| Compound | Space group | Method | Estimated onset–gap separation (E_onset − E_gap) [eV] |
|---|---|---|---|
| monoclinic ZnAl14S25 | C2/c, No. 15 | ML-r²SCAN+U shifted to the HSE06 gap | 0.402 |
| rhombohedral Mn6AlV2Sn7O21 | R3, No. 146 | ML-r²SCAN+U shifted to the HSE06 gap | 0.144 |